Rough figures, taken from calculations and perturbed at random

{"formula": "alpha-quartz SiO2", "sg": "P3221", "case": "S at an O site beside N in place of one O atom", "xc": "approximate HSE06", "remark": "the host may rearrange around N_O–S_O(+2)", "+2/+1 thermodynamic level (from VBM) [eV]": 0.87}